Calculated results with some random noise added

| compound | space group | case | functional | remark | result |
|---|---|---|---|---|---|
| wurtzite GaN | - | N vacancy and one Si atom in place of a host Ga atom on neighbouring sites | approximate HSE06 | - | transition level above valence band (+1/0) 2.69 eV |
| m-HfO2 | - | C substituting for O adjacent to one Li atom in an interstitial position | approximate HSE06 | C_O–Li_i(+5) may not be converged | location of ε(+5/+1) above the valence band edge 2.5 eV |
| 2H-AlN | - | Hf_Al-Si_Al pair | approximate HSE06 | - | thermodynamic 0/-1 level above the valence band 4.91 eV |
| α-quartz SiO2 | - | Hf on Si's site next to N on O's site | approximate HSE06 | Hf_Si–N_O(+3) may not be converged | +3/+2 ionization level above the VBM 0.33 eV |
| monoclinic ZrO2 | - | first-neighbour pair formed by the Sr-on-Zr substitution and Ti on the Zr sublattice | approximate HSE06 | - | energy of the -2/-3 transition above the valence band top 3.97 eV |
| θ-Al2O3 | - | Mg_Al-H_i pair | approximate HSE06 | - | +1/0 ionization level above the VBM 0.23 eV |
| hexagonal La2O3 | - | 1NN complex of the Si_La substitutional defect with the V_O defect | approximate HSE06 | the host may rearrange around Si_La–v_O(-3) | ε(-2/-3) above the valence band maximum 4.36 eV |
| 4H-SiC | P63mc | substitutional beryllium on the silicon sublattice beside boron in place of one silicon atom | approximate HSE06 | - | stabilization energy of the pair in B_Si(-1) + Be_Si(-1) → B_Si–Be_Si(-2) 0.25 eV |